crystal & space group & case & functional & remark & result \\
\hline
rhombohedral Lu2ZrWNi4 & R-3m, rhombohedral & (11-20) surface & ML-DFT (r2SCAN) & - & surface energy σ 1.68 J m⁻² \\
R-3 ZnGeO3 (0001) deposited on Pnma GeSe (100) & - & - & ML-r2SCAN+rVV10 with HSE06 band edges & - & hole barrier from ZnGeO3 into GeSe -2.35 eV \\
Sr2InSe4 & P-1 & - & ML-r2SCAN+rVV10 & - & electron band mass 0.66 m₀ \\
amorphous Ti31K28La23Ca18 oxide & - & - & ML-DFT (r2SCAN) & a learned potential made the glass & low-frequency dielectric constant 15.8 \\
tetragonal Sr3HoGaHgIr2 & P4/mmm, tetragonal & - & ML-DFT (r2SCAN) & - & modulus of elasticity in shear 24.5 GPa \\
CaMg30SbO32 & P21 & - & ML-r2SCAN+U & - & modulus of elasticity in shear 102 GPa \\
rhombohedral Ti4V7ReO28 & R3, rhombohedral & - & ML-DFT (r2SCAN) & - & estimated energy gap 0.07 eV \\
hexagonal La3CuGeSe7 & P63, hexagonal & - & ML-DFT (r2SCAN) & - & high-frequency dielectric constant 7.97 \\
orthorhombic Zr10In3As2 & Pmma, orthorhombic & - & ML-DFT (r2SCAN) & - & plasma frequency 1.86 eV \\
R-3m PtTe (0001) on top of Fm-3m Li2Te (110) & - & - & ML-r2SCAN+rVV10 & this method failed a lab check & work of separation 0.28 J m⁻² \\
TaB2–Si (110) interface & - & - & ML-r2SCAN with HSE06 band edges & this method failed a lab check & electron barrier height 0.45 eV \\
Zr–α-Ga2O3 (0001) interface & - & - & ML-r2SCAN with HSE06 band edges & this method failed a lab check & electron barrier height 0.01 eV \\
monoclinic TbLuCl3 & C2/m, monoclinic & - & ML-r2SCAN+rVV10 & 4f levels left out & estimated energy gap 0.90 eV \\
monoclinic Ra2PbGeO5 & P21, monoclinic & (0 0 1) surface & ML-DFT (r2SCAN) & - & IP 3.87 eV \\
Ca solute in Rh at 600 K & - & - & ML-DFT (r2SCAN) & - & ΔG_seg (bulk → GB) -1.22 eV \\
orthorhombic HgMg3Te4 & Pmn21, orthorhombic & Sb_Te & an ML model of the study of a defect (r2SCAN+rVV10, against HSE06's band edges) & further charges may be stable & defect formation energy at mid-gap under the most favorable growth conditions 1.48 eV \\